Estimates for ideal, clean interfaces

With estimated r2SCAN+rVV10, we obtain for Sn$_{2}$S$_{3}$ (001) covered by W$_{2}$B (211) (remark: this method failed a lab check: work of separation) an ideal work of separation (W$_{sep}$) of 1.99 J/m^2.
Calculations on CuAu (101) on B-type pentoxide-structured Ta$_{2}$O$_{5}$ (110) with estimated r2SCAN+rVV10 (remark: this method failed a lab check: a work of adhesion's change between two substrates) yield a separation work of 0.85 J/m^2.
With estimated r2SCAN+rVV10, we obtain for AlSb (110) covered by Nb$_{2}$B$_{3}$ (010) (remark: this method failed a lab check: work of separation) an ideal work of separation (W$_{sep}$) of 2.71 J/m^2.
With estimated r2SCAN+rVV10, we obtain for Hf$_{3}$Ge$_{2}$ (110) covered by Ti$_{5}$Si$_{3}$ (10-10) an ideal work of separation (W$_{sep}$) of 3.97 J/m^2.
With estimated r2SCAN+rVV10, we obtain for BaAgP (10-10) covered by MoC (10-10) (remark: this method failed a lab check: work of separation) an ideal work of separation (W$_{sep}$) of 1.24 J/m^2.
Calculations on P63/mmc Ti(10-10) on Pm-3m PaIr3(100) with estimated r2SCAN+rVV10 yield an ideal work of separation (W$_{sep}$) of 6.43 J/m^2.
Calculations on Pt (100) covered by Co$_{2}$FeAl (111) with estimated r2SCAN+rVV10 yield an ideal work of separation (W$_{sep}$) of 4.89 J/m^2.
With estimated r2SCAN+rVV10, we obtain for RuAl (110) covered by Cs (100) an ideal work of separation (W$_{sep}$) of 1.17 J/m^2.
Calculations on YCu$_{5}$ (10-10) covered by FeRh (100) with estimated r2SCAN+rVV10 yield an ideal work of separation (W$_{sep}$) of 3.45 J/m^2.
Calculations on Ca$_{4}$P$_{2}$O (001) covered by ZnSb$_{2}$O$_{6}$ (100) with estimated r2SCAN+rVV10 yield an ideal work of separation (W$_{sep}$) of 1.78 J/m^2.
Calculations on Pt (111) on K-terminated cubic perovskite-structured KMgF$_{3}$ (001) with estimated r2SCAN+rVV10 (remark: this method failed a lab check: a work of adhesion's change between two substrates) yield a separation work of 0.38 J/m^2.
Calculations on BaMgF$_{4}$ (010) covered by AlInP$_{2}$ (100) [zincblende (110)] with estimated r2SCAN+rVV10 yield an ideal work of separation (W$_{sep}$) of 0.98 J/m^2.